ML estimates for materials that may not exist (not first-principles results):

ML-r2SCAN+rVV10 predicts that CsYSnCl6 (space group P312) has an estimated bandgap energy of 4.06 eV. an ML model of a dielectric-dependent hybrid + spin-orbit coupling gives the SrZrO₃–BaGe₀.₇₅Hf₀.₂₅O₃ heterointerface on LaGa₀.₂₅Sc₀.₇₅O₃(001) (remark: this method failed a lab check) a VBO (SrZrO₃ − BaHf₀.₂₅Ge₀.₇₅O₃) of -0.48 eV. ML-r2SCAN predicts that NbAl₃ deposited on InAs(001) has an energy per unit interface area of 1.17 J m⁻². ML-r2SCAN gives the (110) surface of KTlMo2O8 (space group P-1) (from the bulk band edges) an ionization potential of 7.37 eV. ML-r2SCAN gives the thallium tantalum oxide Tl₃TaO₄ (space group No. 44) an ε∞ of 4.61. ML-r2SCAN gives MgSi₇Sn₁₄HgSe₄₄(130) (space group No. 72) a surface energy γ of 0.23 J m⁻². an ML model of a dielectric-dependent hybrid + spin-orbit coupling gives La0.5Y0.5ScO3/LaSc0.75Lu0.25O3 on LaLuO3(001) (remark: this method failed a lab check) a VBO (La₀.₅Y₀.₅ScO₃ − LaSc₀.₇₅Lu₀.₂₅O₃) of -0.11 eV. ML-r2SCAN predicts that a neutral Se vacancy (V_Se) in Ca₄Al₂Sb₂Se₃ (space group No. 194) (Se-rich) has a formation energy E_f of 5.20 eV. ML-r2SCAN+rVV10 gives the bismuth gallium telluride Bi₃GaTe₆ (space group No. 12) an estimated bandgap energy of 0.34 eV. ML-HSE06 predicts that Ba₅C₂₄F₈ (space group No. 143) has an estimated bandgap energy of 0.06 eV. ML-HSE06 + spin-orbit coupling gives the Al₀.₃₇₅In₀.₆₂₅As–InP heterointerface on GaSb(001) (remark: this method failed a lab check) a CBO (InP − In₀.₆₂₅Al₀.₃₇₅As) of 0.00 eV. ML-BEEF-vdW, on RPBE's structures predicts that the (110) surface of HgAuP (space group F-43m) has a ΔE_ads of S* (DFT, BEEF-vdW) of -0.18 eV. ML-r2SCAN gives a-CoTaWP (atomic ratio Co:Ta:W:P = 62:16:5:17) (remark: a learned potential made the glass; the modulus is about 15% above a fully relaxed glass's) a Young's modulus of 184 GPa. ML-r2SCAN gives Ba3CaZn3 (space group Cmcm) an estimated bandgap energy of 0.00 eV. ML-r2SCAN gives the scandium palladium telluride Sc₄PdTe (space group No. 62) a ρ(300 K) of 141 micro-ohm cm. ML-r2SCAN predicts that amorphous Al82Sr18 oxide (remark: a learned potential made the glass) has an ε(0) of 9.1.